LuNiBAl (space group P4/nmm) | ML-DFT-r2SCAN | ε″ (interband, 0.75 eV) 38
Sr15Y4Mg15Ga4 (space group P4/mmm) | ML-DFT-r2SCAN | ε″ (interband, 0.75 eV) 48
Ba2Ca2Hf2VPt (space group P-6m2) | ML-r²SCAN+rVV10 | ε″ (interband, 0.75 eV) 37
BaZnSn3 (space group I4mm) | ML-DFT-r2SCAN | ε″ (interband, 0.75 eV) 21
Sr17CaNi8Sn21 (space group Cm) | ML-DFT-r2SCAN | ε″ (interband, 0.75 eV) 22
HfZn2Mn (space group P4/mmm) | ML-DFT-r2SCAN | ε″ (interband, 0.75 eV) 38
Sc3HgB (space group Pm-3m) | ML-DFT-r2SCAN | ε″ (interband, 0.75 eV) 26
MgCePt2 (space group Fm-3m) | ML-DFT-r2SCAN | ε″ (interband, 0.75 eV) 42
CaYIr (space group P4/nmm) | ML-DFT-r2SCAN | ε″ (interband, 0.75 eV) 32
Ti2Nb6Mo5Pd2W4 (space group C2/m) | ML-DFT-r2SCAN | ε″ (interband, 0.75 eV) 87
Cu5ZnZr2 (space group P4/mmm) | ML-DFT-r2SCAN | ε″ (interband, 0.75 eV) 41
TiRu4Si3 (space group P21/m) | ML-DFT-r2SCAN | ε″ (interband, 0.75 eV) 17
Mg2CoPdAs2 (space group Ibam) | ML-DFT-r2SCAN | ε″ (interband, 0.75 eV) 25
Ti3Ni2Zr7 (space group R-3m) | ML-DFT-r2SCAN | ε″ (interband, 0.75 eV) 66
Mg2AuZn (space group Fm-3m) | ML-DFT-r2SCAN | ε″ (interband, 0.75 eV) 38
TiBeAlN (space group P4/nmm) | ML-DFT-r2SCAN | ε″ (interband, 0.75 eV) 28